# Approximate values from a learned model for materials that may not exist (not calculations)

crystal & symmetry & theory & result \\
\hline
Li4 O8 Sn3 & P4$_1$32, cubic & ML-DFT (r2SCAN) & average linear thermal expansivity at T = 300 K 14.9 ppm/K \\
C1 Fe2 Mg1 Ru1 & P4/mmm, tetragonal & ML-DFT (r2SCAN) & average linear thermal expansivity at T = 300 K 8.5 ppm/K \\
La12 Ni5 Sn1 & Immm, orthorhombic & ML-r2SCAN, quasi-harmonic to first order & r2SCAN-calculated average linear thermal expansivity at T = 300 K 12.1 ppm/K \\
Ta3Ir & Pm-3n & ML-r2SCAN, quasi-harmonic to first order & r2SCAN-calculated average linear thermal expansivity at T = 300 K 5.0 ppm/K \\
Mg1 O3 Ti1 & R$\bar{3}$, rhombohedral & ML-r2SCAN+U & average linear thermal expansivity at T = 300 K 8.1 ppm/K \\
Cu1 Ga4 La1 Rh3 Th3 & P$\bar{6}$2m, hexagonal & ML-r2SCAN, quasi-harmonic to first order & r2SCAN-calculated average linear thermal expansivity at T = 300 K 11.6 ppm/K \\
Fe1 Ge1 La1 N1 & P4/nmm, tetragonal & ML-r2SCAN, quasi-harmonic to first order & r2SCAN-calculated average linear thermal expansivity at T = 300 K 10.1 ppm/K \\
Ba2 Bi1 P1 Zn1 & P2$_1$/m, monoclinic & ML-DFT (r2SCAN) & average linear thermal expansivity at T = 300 K 14.3 ppm/K \\
Au2 Co1 Li3 Zn3 & P$\bar{3}$m1, trigonal & ML-r2SCAN, quasi-harmonic to first order & r2SCAN-calculated average linear thermal expansivity at T = 300 K 22.9 ppm/K \\
Cr5 S8 Zn1 & I$\bar{4}$m2, tetragonal & ML-r2SCAN+rVV10 & average linear thermal expansivity at T = 300 K 7.7 ppm/K \\
B1 Ni4 Si3 & Pm, monoclinic & ML-DFT (r2SCAN) & average linear thermal expansivity at T = 300 K 9.7 ppm/K \\
Ni4AlPd3 & Im-3m & ML-r2SCAN, quasi-harmonic to first order & r2SCAN-calculated average linear thermal expansivity at T = 300 K 12.6 ppm/K \\
Ga12 Zr1 & Fm$\bar{3}$m, cubic & ML-DFT (r2SCAN) & average linear thermal expansivity at T = 300 K 19.6 ppm/K \\
Co1 Ni1 Rh1 V1 & Pmmm, orthorhombic & ML-DFT (r2SCAN) & average linear thermal expansivity at T = 300 K 10.1 ppm/K \\
Be2 La7 N6 & Imm2, orthorhombic & ML-DFT (r2SCAN) & average linear thermal expansivity at T = 300 K 8.4 ppm/K \\
TaIn2Pd3C2 & P-1 & ML-r2SCAN, quasi-harmonic to first order & r2SCAN-calculated average linear thermal expansivity at T = 300 K 10.6 ppm/K \\
Th & Fm-3m & ML-r2SCAN, quasi-harmonic to first order & r2SCAN-calculated average linear thermal expansivity at T = 300 K 10.9 ppm/K \\
L12 Co$_3$Al & - & ML-r2SCAN, quasi-harmonic to first order & r2SCAN-calculated average linear thermal expansivity at T = 300 K 11.5 ppm/K \\
Mo3 O8 Zr1 & P$\bar{3}$m1, trigonal & ML-DFT (r2SCAN) & average linear thermal expansivity at T = 300 K 5.0 ppm/K \\
Cl4 Zr5 & P$\bar{3}$m1, trigonal & ML-r2SCAN, quasi-harmonic to first order & r2SCAN-calculated average linear thermal expansivity at T = 300 K 14.0 ppm/K \\
C2 In3 Y9 & P$\bar{3}$m1, trigonal & ML-DFT (r2SCAN) & average linear thermal expansivity at T = 300 K 9.7 ppm/K \\
Al2 Si2 Sr1 & I4/mmm, tetragonal & ML-DFT (r2SCAN) & average linear thermal expansivity at T = 300 K 14.5 ppm/K \\
Zr6Ta2TiC2O7 & P63mc & ML-r2SCAN, quasi-harmonic to first order & r2SCAN-calculated average linear thermal expansivity at T = 300 K 6.4 ppm/K \\
K2 O12 P4 Zn1 & Cc, monoclinic & ML-r2SCAN, quasi-harmonic to first order & r2SCAN-calculated average linear thermal expansivity at T = 300 K 13.4 ppm/K \\